These calculated values have been blurred a little, so none is exact.

For the (Cl_O + Y_Al) complex in corundum (aluminum(III) oxide), the minimum energy found with respect to the nearest pair for charge +1 and defect–defect distance 4.16 Å expected from approximate r²SCAN is 0.40 eV.
The value we adopt for the approximate r²SCAN minimum energy found with respect to the nearest pair for charge 0 and defect–defect distance 3.74 Å of the (Cd_Ga + O_N) complex in wurtzite gallium mononitride (P6_3mc, no. 186) is 0.65 eV.
Method: approximate r²SCAN; property: minimum energy found with respect to the nearest pair for charge +4 and defect–defect distance 4.36 Å; structure: O on C's site next to O on C's site in 3C-SiC (F-43m); value: about -0.60 eV.
The minimum energy found with respect to the nearest pair for charge 0 and defect–defect distance 4.37 Å for the (Mg_Al + S_N) complex in wurtzite aluminium nitride, according to approximate r²SCAN, is 0.15 eV.
Using approximate r²SCAN, we find that the minimum energy found with respect to the nearest pair for charge +1 and defect–defect distance 4.34 Å for N on O's site next to a vacancy of O in alpha-Al2O3 (R-3c) is 0.58 eV.
The minimum energy found with respect to the nearest pair for charge 0 and defect–defect distance 3.73 Å obtained with approximate r²SCAN for the (F_O + N_O) complex in anatase titanium(IV) oxide is 0.22 eV.
In the case of the (N_O + N_O) complex in α-aluminum(III) oxide, the minimum energy found with respect to the nearest pair for charge -2 and defect–defect distance 3.96 Å from approximate r²SCAN is -0.1 eV.
For the (C_O + In_Hf) complex in monoclinic hafnium(IV) oxide, the minimum energy found with respect to the nearest pair for charge -3 and defect–defect distance 4.02 Å expected from approximate r²SCAN is about 0.18 eV.
Note on the (In_Zn + S_O) complex in B4 zinc monoxide: minimum energy found with respect to the nearest pair for charge +1 and defect–defect distance 3.79 Å with approximate r²SCAN is -0.2 eV.
Evaluating the minimum energy found with respect to the nearest pair for charge 0 and defect–defect distance 4.81 Å for the (C_O + W_Hf) complex in monoclinic ordered Hf0.5Zr0.5O2 (Pc, no. 7, ordered alloy phase) with approximate r²SCAN gives about 2.6 eV.
Entry for the (C_S + Re_Mo) complex in 2H-moly disulfide: approximate r²SCAN minimum energy found with respect to the nearest pair for charge -1 and defect–defect distance 3.98 Å = 0.48 eV.
Question: For the (As_Si + Sb_Si) complex in c-elemental silicon, what is the minimum energy found with respect to the nearest pair for charge +2 and defect–defect distance 3.85 Å in approximate r²SCAN? Answer: -0.22 eV.
The entry for the (P_Si + P_Si) complex in 3C-carborundum records the approximate r²SCAN minimum energy found with respect to the nearest pair for charge +2 and defect–defect distance 4.36 Å as about -0.04 eV.
Method: approximate r²SCAN; property: minimum energy found with respect to the nearest pair for charge -1 and defect–defect distance 3.74 Å; structure: the (Li_Ga + O_N) complex in wurtzite gallium mononitride (P6_3mc, no. 186); value: 1.04 eV.
At the approximate r²SCAN level, the minimum energy found with respect to the nearest pair for charge 0 and defect–defect distance 4.51 Å for the (F_O + N_O) complex in anatase titanium(IV) oxide is about 0.14 eV.
If you need the minimum energy found with respect to the nearest pair for charge 0 and defect–defect distance 4.52 Å for the (Sr_Hf + V_O) complex in monoclinic hafnium(IV) oxide (P2_1/c, no. 14), approximate r²SCAN gives 1.4 eV.
For the (F_O + La_Al) complex in sapphire (aluminum(III) oxide), we find the approximate r²SCAN minimum energy found with respect to the nearest pair for charge +1 and defect–defect distance 4.33 Å to be about 0.2 eV.
